Machine-learning estimates.

Formula	Method	Remark	Ideal work of separation [J/m²]
TiBr2 bilayer	ML-r2SCAN+rVV10	this method failed a lab check	0.20
ScAgP2Te6 bilayer	ML-r2SCAN+rVV10	this method failed a lab check	0.28
InS bilayer	ML-r2SCAN+rVV10	this method failed a lab check	0.24
TaS2Cl2 bilayer	ML-r2SCAN+rVV10	this method failed a lab check	0.23
bilayer Sb2S2Se	ML-r2SCAN+rVV10	this method failed a lab check	0.30
Zn3Co2O5I2 bilayer	ML-r2SCAN+rVV10	this method failed a lab check	0.29
TaPdTe5 bilayer	ML-r2SCAN+rVV10	this method failed a lab check	0.35
bilayer CuC2Se2O6F6	ML-r2SCAN+rVV10	this method failed a lab check	0.20
ThNBr bilayer (space group No. 59)	ML-r2SCAN+rVV10	this method failed a lab check	0.37
SiSe bilayer	ML-r2SCAN+rVV10	this method failed a lab check	0.29
bilayer LaHI2	ML-r2SCAN+rVV10	this method failed a lab check	0.21
CoBi2S4 bilayer	ML-r2SCAN+rVV10	this method failed a lab check	0.36
bilayer ZnPSe3	ML-r2SCAN+rVV10	this method failed a lab check	0.26
bilayer TaTe4Cl	ML-r2SCAN+rVV10	this method failed a lab check	0.31
TaOAs2 bilayer	ML-r2SCAN+rVV10	this method failed a lab check	0.37
MgAsSe3 bilayer	ML-r2SCAN+rVV10	this method failed a lab check	0.24
bilayer MgCl2	ML-r2SCAN+rVV10	this method failed a lab check	0.17
GeBi2S4 bilayer	ML-r2SCAN+rVV10	this method failed a lab check	0.28
bilayer SnTe2S6	ML-r2SCAN+rVV10	this method failed a lab check	0.27
MoO2F2 bilayer	ML-r2SCAN+rVV10	this method failed a lab check	0.30
bilayer SnCl2	ML-r2SCAN+rVV10	this method failed a lab check	0.25
Nb3SnSe8 bilayer	ML-r2SCAN+rVV10	this method failed a lab check	0.34
Mn(OH)2 bilayer	ML-r2SCAN+rVV10	this method failed a lab check	0.57
AlS bilayer	ML-r2SCAN+rVV10	this method failed a lab check	0.23